Estimated by a model fitted to DFT

- 2H-AlN, substitutional Cl on the N sublattice next to Zn replacing an Al atom: ML-predicted HSE06 (remark: shallow levels aren't counted) +1/-1 charge-state transition energy above the VBM 5.24 eV
- bixbyite Sc2O3, Ni on Sc's site next to a vacancy of O: ML-estimated HSE06 binding energy for all-neutral constituents 3.62 eV
- BN, interstitially diffusing Nb, q = +2, zinc-blende: surrogate HSE06 kinetic barrier to long-range diffusion 1.95 eV
- monoclinic HfO2, complex of an interstitial vanadium atom and an interstitial K atom: ML-estimated HSE06 (remark: shallow levels aren't counted) (+2/+1) double donor level above the valence band 3.78 eV
- SiC (P63mc), I substituting Si and migrating via a Si vacancy carrying total charge +1, 4H: estimated HSE06 migration barrier 6.31 eV
- zinc-blende SiGe, complex of N occupying one Ge site and the Li-on-Si substitution at nearest-neighbour separation, an ordered alloy: estimated HSE06 binding energy evaluated at the conduction band's bottom 1.45 eV
- YOF (R-3m), Mn migration by the interstitial mechanism, rhombohedral, charge +3: ML-estimated HSE06 activation energy for migration 2.06 eV
- cubic diamond (C), Ni atom at an interstitial site beside P replacing a C atom: surrogate HSE06 defect-pair binding energy for P_C(+1) + Ni_i(-1) → P_C–Ni_i(0) 1.84 eV